Learned estimates of DFT results for known or invented materials:

ML-r²SCAN gives a (015)-oriented orthorhombic Ir<sub>2</sub>Pd surface (space group Immm) a work function φ of 5.3 eV.

ML-r²SCAN predicts that molybdenum containing dissolved beryllium at 700 kelvin has a GB segregation free energy of -1.3 eV.

ML-r²SCAN gives trigonal BaCdLi<sub>2</sub>O<sub>8</sub>P<sub>2</sub> (space group P-3) (remark: without LO-TO splitting) a top zone-centre optical mode of 1107 cm-1.

ML-r2SCAN+rVV10 predicts that Nb<sub>3</sub>I<sub>8</sub> in bilayer form (remark: this method failed a lab check) has an ideal work of separation of 0.25 J m⁻².

ML-r²SCAN predicts that ZnInGaSnN4 (space group P-421m) has a high-frequency relative permittivity of 7.5.

ML-r2SCAN+rVV10 predicts that tetragonal AsKLiNaTe<sub>4</sub> (space group I-4) has a predicted bandgap energy of 0.4 eV.

ML-r2SCAN+rVV10 gives a-Al<sub>64</sub>C<sub>25</sub>H<sub>11</sub> (mass density 2.535 g cm⁻³) (remark: a learned potential made the glass) a Young's modulus of elasticity of 171 GPa.

ML-r²SCAN predicts that amorphous Fe51Co22Zr27 (remark: a learned potential made the glass) has an E<sub>form</sub> of 0.0 eV per atom.

ML-r²SCAN predicts that orthorhombic potassium plumbate (space group Cmc2<sub>1</sub>) has a high-frequency relative permittivity of 3.4.

ML-r2SCAN+rVV10 predicts that Tl8HgS4 (space group R-3m) has a shear modulus of elasticity of 8 GPa.

ML-r²SCAN predicts that rhombohedral Na<sub>8</sub>Nb<sub>7</sub>O<sub>24</sub>Ta (space group R3) has an α<sub>V</sub>/3 at 300 K of 13 ppm/K.

ML-HSE06+SOC gives a Ga<sub>0.25</sub>Al<sub>0.75</sub>Sb/In<sub>0.4375</sub>Al<sub>0.375</sub>Ga<sub>0.1875</sub>As heterostructure (substrate: InP(001)) (remark: this method failed a lab check) a conduction band discontinuity ΔE<sub>c</sub> (positive if higher in In<sub>0.4375</sub>Al<sub>0.375</sub>Ga<sub>0.1875</sub>As) of -0.5 eV.

ML-r²SCAN predicts that ScCo on α-Ga<sub>2</sub>O<sub>3</sub>(11-20) has an interfacial energy γ of -4.3 J m⁻².

ML-r2SCAN+rVV10 gives a (0001)-oriented rhombohedral MgNa<sub>2</sub>Te<sub>2</sub> surface (space group R-3m) a VBM depth below vacuum of 3.3 eV.

ML-r2SCAN+rVV10 predicts that a (111)-oriented cubic Cl<sub>6</sub>Fr<sub>2</sub>LiYb surface (space group Fm-3m) (from the bulk band edges) has a VBM depth below vacuum of 6.3 eV.

ML-r2SCAN+rVV10 with HSE06 band edges gives hexagonal Dy(10-11)/cubic TiPtGe(100) (remark: this method failed a lab check; 4f levels left out) a φ<sub>Bn</sub> of 0.9 eV.